Estimated by a model fitted to DFT

Within ML-HSE06 hybrid DFT, a vacancy of Zr next to interstitial F in monoclinic ZrO2 in P21/c is found to have a binding energy E_b for (Va(Zr)-F(i))³⁻ from Va(Zr)²⁻ + F(i)¹⁻ (isolated defects minus complex) of 1.5 eV.

Within surrogate HSE06 hybrid DFT, a complex of In substituting for Si and a vacant Si site (InSi–VSi) in orthorhombic disilicon dinitride oxide (Si2N2O) in Cmc2_1 is found to have a binding energy E_b for neutral pair from neutral constituents (isolated defects minus complex) of 2.1 eV.

A complex of an O antisite on the Ti site and a C interstitial defect (O(Ti)–C(i)) in anatase (titanium dioxide) was studied in surrogate HSE06 hybrid DFT, where its binding energy E_b for neutral pair from neutral constituents (isolated defects minus complex) equals 3.81 eV.

A complex of Li substituting for Ga and N substituting for As (LiGa–NAs) in gallium arsenide (GaAs) was studied in ML-HSE06 hybrid DFT, where its binding energy E_b for (Li(Ga)-N(As))⁰ from Li(Ga)⁰ + N(As)⁰ (isolated defects minus complex) equals 0.67 eV.

A complex of a vacant O site and a N interstitial defect (Va(O)–N(i)) in monoclinic hafnia in P2_1/c was studied in ML-estimated HSE06 hybrid DFT, where its binding energy E_b for n-type limit, E_F = E_c (isolated defects minus complex) equals 0.59 eV.

Within surrogate HSE06 hybrid DFT, a complex of Al substituting for Si and N substituting for Si (AlSi–NSi) in 4H-silicon carbide is found to have a binding energy E_b for neutral pair from neutral constituents (isolated defects minus complex) of 2.52 eV.

Within ML-estimated HSE06 hybrid DFT, a complex of Be substituting for Sr and F substituting for O (BeSr–FO) in tetragonal STO in I4/mcm is found to have a binding energy E_b for (Be(Sr)-F(O))²⁺ from Be(Sr)¹⁺ + F(O)¹⁺ (isolated defects minus complex) of 0.05 eV.

A complex of a vacant O site and a Na interstitial defect (Va(O)–Na(i)) in bixbyite indium(III) oxide in Ia-3 was studied in ML-predicted HSE06 hybrid DFT, where its binding energy E_b for neutral pair from neutral constituents (isolated defects minus complex) equals -0.03 eV.

Within estimated HSE06 hybrid DFT, a complex of a N substitutional and a Cu interstitial defect (N(Si)–Cu(i)) in silicon (Si) is found to have a binding energy E_b for (N(Si)-Cu(i))⁰ from N(Si)¹⁻ + Cu(i)¹⁺ (isolated defects minus complex) of 1.51 eV.

Nb on Zn's site next to interstitial Zn in wurtzite ZnO in P63mc was studied in ML-estimated HSE06 hybrid DFT, where its binding energy E_b for (Nb(Zn)-Zn(i))¹⁺ from Nb(Zn)¹⁺ + Zn(i)²⁺ + 2 e⁻ (isolated defects minus complex) equals 0.14 eV.

A complex of Sn substituting for Ga and a Li interstitial defect (Sn(Ga)–Li(i)) in monoclinic gallium(III) oxide was studied in ML-HSE06 hybrid DFT, where its binding energy E_b for neutral pair from neutral constituents (isolated defects minus complex) equals -0.27 eV.

A complex of Sr substituting for Ga and a Be interstitial defect (Sr(Ga)–Be(i)) in gallium phosphide (GaP) was studied in ML-predicted HSE06 hybrid DFT, where its binding energy E_b for (Sr(Ga)-Be(i))¹⁻ from Sr(Ga)¹⁻ + Be(i)⁰ (isolated defects minus complex) equals 0.3 eV.

A complex of Na substituting for Si and Sc substituting for Si (NaSi–ScSi) in quartz (silica) in P3_221 was studied in estimated HSE06 hybrid DFT, where its binding energy E_b for (Na(Si)-Sc(Si))⁰ from Na(Si)¹⁺ + Sc(Si)¹⁻ (isolated defects minus complex) equals 2.26 eV.

Within ML-estimated HSE06 hybrid DFT, F on N's site next to interstitial C in wurtzite GaN in P63mc is found to have a binding energy E_b for n-type limit, E_F = E_c (isolated defects minus complex) of 2.23 eV.

Within ML-predicted HSE06 hybrid DFT, a complex of a Be interstitial defect and a H interstitial defect (Be(i)–H(i)) in zinc telluride (ZnTe) is found to have a binding energy E_b for p-type limit, E_F = E_v (isolated defects minus complex) of -0.5 eV.

A complex of Ti substituting for Ge and a Ni interstitial defect (Ti(Ge)–Ni(i)) in alpha-quartz germania in P3_121 was studied in ML-HSE06 hybrid DFT, where its binding energy E_b for (Ti(Ge)-Ni(i))¹⁺ from Ti(Ge)⁰ + Ni(i)¹⁺ (isolated defects minus complex) equals 0.17 eV.

Sn on Si's site next to Zr on Si's site in beta-Si3N4 in P63/m was studied in estimated HSE06 hybrid DFT, where its binding energy E_b for n-type limit, E_F = E_c (isolated defects minus complex) equals -1.46 eV.

Hf on Sn's site next to La on Sn's site in rutile SnO2 in P42/mnm was studied in surrogate HSE06 hybrid DFT, where its binding energy E_b for neutral pair from neutral constituents (isolated defects minus complex) equals 0.39 eV.

Within estimated HSE06 hybrid DFT, a complex of S substituting for O and a Li interstitial defect (S(O)–Li(i)) in theta-aluminum oxide is found to have a binding energy E_b for (S(O)-Li(i))²⁺ from S(O)¹⁺ + Li(i)¹⁺ (isolated defects minus complex) of -0.38 eV.

Within ML-estimated HSE06 hybrid DFT, Ge on C's site next to interstitial Li in C in Fd-3m is found to have a binding energy E_b for (Ge(C)-Li(i))¹⁺ from Ge(C)⁰ + Li(i)¹⁺ (isolated defects minus complex) of 0.27 eV.

Within ML-predicted HSE06 hybrid DFT, a complex of Hf substituting for Mo and a Ni interstitial defect (Hf(Mo)–Ni(i)) in 2H-molybdenum disulphide in P6_3/mmc is found to have a binding energy E_b for (Hf(Mo)-Ni(i))⁰ from Hf(Mo)¹⁻ + Ni(i)¹⁺ (isolated defects minus complex) of 0.87 eV.

Within surrogate HSE06 hybrid DFT, Be on Ga's site next to F on Sb's site in zinc-blende GaSb in F-43m is found to have a binding energy E_b for (Be(Ga)-F(Sb))¹⁻ from Be(Ga)¹⁻ + F(Sb)⁰ (isolated defects minus complex) of 0.34 eV.

Within estimated HSE06 hybrid DFT, Br on Ge's site next to interstitial vanadium (V, which isn't a vacancy) in diamond-cubic Ge in Fd-3m is found to have a binding energy E_b for neutral pair from neutral constituents (isolated defects minus complex) of 1.4 eV.

A complex of a vacant O site and a vanadium interstitial defect in magnesium oxide (MgO) was studied in ML-HSE06 hybrid DFT, where its binding energy E_b for (Va(O)-vanadium(i))⁵⁺ from Va(O)²⁺ + vanadium(i)³⁺ (isolated defects minus complex) equals -2.06 eV.

A complex of Al substituting for Zn and Hf substituting for Zn (AlZn–HfZn) in zinc-blende ZnS was studied in ML-predicted HSE06 hybrid DFT, where its binding energy E_b for n-type limit, E_F = E_c (isolated defects minus complex) equals 0.17 eV.

A complex of a N antisite on the B site and Ti substituting for B (NB–TiB) in hexagonal boron nitride was studied in ML-predicted HSE06 hybrid DFT, where its binding energy E_b for neutral pair from neutral constituents (isolated defects minus complex) equals 1.22 eV.

A complex of P substituting for N and Y substituting for Al (PN–YAl) in aluminum nitride (AlN) was studied in ML-estimated HSE06 hybrid DFT, where its binding energy E_b for neutral pair from neutral constituents (isolated defects minus complex) equals -0.26 eV.

Within ML-HSE06 hybrid DFT, a complex of F substituting for O and Fe substituting for Sc (FO–FeSc) in bixbyite scandia is found to have a binding energy E_b for (F(O)-Fe(Sc))²⁻ from F(O)¹⁻ + Fe(Sc)¹⁻ (isolated defects minus complex) of 0.87 eV.

Within surrogate HSE06 hybrid DFT, a complex of a vacant As site and a F interstitial defect (Va(As)–F(i)) in c-boron arsenide is found to have a binding energy E_b for (Va(As)-F(i))²⁺ from Va(As)¹⁺ + F(i)¹⁺ (isolated defects minus complex) of 2.36 eV.

A complex of La substituting for Hf and Lu substituting for Hf (LaHf–LuHf) in monoclinic ordered Hf0.5Zr0.5O2 in Pc (long-range-ordered alloy) was studied in ML-HSE06 hybrid DFT, where its binding energy E_b for E_F = E_v + E_g/2 (isolated defects minus complex) equals -0.17 eV.

Within ML-estimated HSE06 hybrid DFT, a complex of Ga substituting for W and a vanadium interstitial defect in 2H-tungsten diselenide is found to have a binding energy E_b for (Ga(W)-vanadium(i))⁰ from Ga(W)²⁻ + vanadium(i)²⁺ (isolated defects minus complex) of 2 eV.

Within estimated HSE06 hybrid DFT, a complex of B substituting for In and K substituting for In (BIn–KIn) in indium phosphide (InP) is found to have a binding energy E_b for (B(In)-K(In))⁰ from B(In)⁰ + K(In)⁰ (isolated defects minus complex) of 0.71 eV.